In place of calculations or measurements, all entries below give a machine-learned model's estimate of what the named method would yield. Some random noise has been added.

ML-predicted r²SCAN interface segregation energy (referenced to the dopant inside the semiconductor, negative if the best interface site attracts it) for one Cu atom in an interstitial position at the boundary between Si (111) and a film of TiAl2 (remark: an idealized interface): -1.4 eV.
Based on ML-predicted r²SCAN, the relaxed work of separation (cost per unit area of detaching the film, with the impurity on the more favourable face) for an interface holding 4.3e14 atoms/cm² of H between In (101) and B-terminated VB2 (0001) (remark: not checked against measurements) is estimated at 0.8 J/m2.
The ML-predicted r²SCAN+rVV10 number for the relaxed separation energy per unit area of Ta (110) deposited over 0.71 ML of P on C-terminated Ti3AlC (111) (remark: this method has passed no lab check, and failed one on pairs that react) is 3.5 J/m2.
The dopant segregation energy (positive if the dopant prefers the semiconductor interior to every interface site) obtained with ML-predicted r²SCAN for one Ru atom in an interstitial position where Pt meets Ge (001) (remark: an idealized interface) is -1.81 eV.
The ML-predicted r²SCAN value of the segregation energy per atom (most stable interface position minus a position inside the semiconductor) for substitutional Sb at the interface between HfIr3 (relaxed from COD 1522740) and SiGe (110) (remark: an idealized interface) is -1.0 eV.
In this work, the E_bind (neutral defects, positive if bound) for O on C's site next to interstitial Li in C (Fd-3m) at the ML-predicted HSE level is about 3.2 eV.
With ML-predicted HSE, the E_bind for neutral pair from neutral constituents (isolated defects minus complex) for the H_Ge–H_i pair in zinc-blende SiGe (F-43m, ordered alloy) is 2.8 eV.
In the ML-predicted HSE description of the Na_i-Pd_Si associate in 4H-carborundum, the binding energy (positive if they attract) (between neutral defects) is 3.9 eV.
With ML-predicted HSE, the Eb (> 0 is attractive) for neutral defects for N on P's site next to interstitial Ag in zinc-blende GaP (F-43m) is 1.0 eV.
The table lists the ML-predicted HSE association energy (isolated defects minus complex) for neutral pair from neutral constituents for Si on F's site next to interstitial Nb in CaF2 (Fm-3m) as 3.12 eV.
For reference, the ML-predicted r²SCAN relaxed work of adhesion for the Pd (001)/PtCoO2 (11-20) interface after the addition of 3.5e14 atoms/cm² of O (remark: not checked against measurements) is 1.98 J/m2.
ML-predicted HSE | Br on N's site next to Ta on Si's site in beta-Si3N4 (P63/m) | complex binding energy (energy cost of separating the pair) for neutral defects | 1.15 eV
